ML-r²SCAN gives the (112) surface plane of YNiB₄ (P4/mmm) a work function of 4.0 eV.
ML-r²SCAN gives amorphous Ca19Se55S26 (remark: a learned potential made the glass) a static dielectric constant of 10.